tetragonal La7O16 [P4/mnc]; ML-r2SCAN meta-GGA; static εr: 23